Q: What does ML-r2SCAN+U give for NaBi₂NbO₆ in Pa-3?
A: The electron effective mass m* is 1.46 m₀.

Task: estimate the ML-r2SCAN+U result for KBa₂UO₅ in Immm.
Answer: electron effective mass m* 1.57 m₀

Q: What does ML-r2SCAN+rVV10 give for Ba₂Ca₂Zn₂InAs₅ in Cmc2₁?
A: The electron effective mass m* is 0.30 m₀.

Q: What does ML-r2SCAN, without spin-orbit coupling, over all directions give for cesium neodymium tetraphosphate (CsNdP₄O₁₂) in P2₁/c?
A: The electron effective mass m* is 0.54 m₀.

Task: estimate the ML-r2SCAN result for YbBi₂O₄Cl in P4/mmm.
Answer: electron effective mass m* 27.7 m₀

Task: estimate the ML-r2SCAN+rVV10 result for C₁₄H₁₁BrO₂Se in P2₁.
Answer: electron effective mass m* 5.9 m₀

Task: estimate the ML-r2SCAN+rVV10 result for Mg₆Bi₃Sb in Cmc2₁.
Answer: electron effective mass m* 0.144 m₀

Q: What does ML-r2SCAN+rVV10 give for RbNaAgCl₃ in P4/ncc?
A: The electron effective mass m* is 0.50 m₀.

Task: estimate the ML-r2SCAN result for RbSnPO₄ in P31c.
Answer: electron effective mass m* 0.90 m₀

Q: What does ML-r2SCAN+rVV10 give for La₂Br₄ClF in P2₁/m?
A: The electron effective mass m* is 23.9 m₀.

Q: What does ML-r2SCAN+rVV10 give for Sb₃AsS₄Br₄ in P1?
A: The electron effective mass m* is 0.76 m₀.

Task: estimate the ML-r2SCAN+rVV10 result for C₁₆H₁₃N₃S₂ in P2₁.
Answer: electron effective mass m* 6.7 m₀

Q: What does ML-r2SCAN+rVV10 give for Rb₅Li₂PaAlTe₄Se₃ in Cm?
A: The electron effective mass m* is 7.0 m₀.

Task: estimate the ML-r2SCAN+rVV10 result for Cs₄MnPu₃S₁₂ in P-3.
Answer: electron effective mass m* 5.1 m₀

Q: What does ML-r2SCAN give for SrScInO4 in P1?
A: The electron effective mass m* is 0.47 m₀.

Q: What does ML-r2SCAN give for BaCu2(BO3)2 in I4/mcm?
A: The electron effective mass m* is 2.46 m₀.

Task: estimate the ML-r2SCAN result for LaTiF7 in P21/c.
Answer: electron effective mass m* 28 m₀

Q: What does ML-r2SCAN+rVV10 give for CdAl₄As₄Se in Cm?
A: The electron effective mass m* is 0.35 m₀.

Q: What does ML-r2SCAN+rVV10 give for BaIn₂Ag₂Se₂S₁₀ in P2₁?
A: The electron effective mass m* is 0.98 m₀.

Q: What does ML-r2SCAN give for Ca₆Cu₃Te₂O₁₅ in P4/ncc?
A: The electron effective mass m* is 8.0 m₀.

Task: estimate the ML-r2SCAN+rVV10 result for RbKCuP in Pnma.
Answer: electron effective mass m* 0.41 m₀

Q: What does ML-r2SCAN+U give for AcFeGe₂O₇ in P3₁21?
A: The electron effective mass m* is 36 m₀.

Q: What does ML-r2SCAN give for CaScO2F in P4mm?
A: The electron effective mass m* is 0.77 m₀.

Task: estimate the ML-r2SCAN+rVV10 result for BiCuS2 in R-3m.
Answer: electron effective mass m* 0.32 m₀